Approximate values from a learned model for real and hypothetical materials (not simulated directly).

We ran ML-DFT (r2SCAN) on Zn2Ti3Fe in P4/mmm and found that its absorption of a small sphere in water (400 to 700 nm) is 13.1 μm²/μm³.

When the Mo-terminated Mo3Si(110)–Cu3Au(111) interface is calculated with ML-r2SCAN+rVV10 (remark: this method failed a lab check), the work of adhesion (at most twice the metal's surface energy) is 3.30 J/m².

We ran ML-DFT (r2SCAN) on WGe12 in P3 and found that its density is 6.15 g/cm³.

When Pt3Pd3Ag3Sr2 in Pc is calculated with ML-DFT (r2SCAN), the absorption of a small sphere in water (400 to 700 nm) is 18.8 μm²/μm³.

When Sc3K5F14 in Pc is calculated with ML-DFT (r2SCAN), the gap slope with pressure is 34 meV/GPa.

When Nb2Sc2O7F2 in C2/m (at 300 K) is calculated with ML-DFT (r2SCAN), the median speed (heat carriers) is 3.42 km/s.

When GaPtNiSc in P-6m2 is calculated with ML-DFT (r2SCAN), the size of the spin polarisation at Fermi level is 4.8 %.

We ran ML-r2SCAN with spin–orbit coupling on TiSr2N3H in Immm and found that its valence spin splitting is 0.00 meV.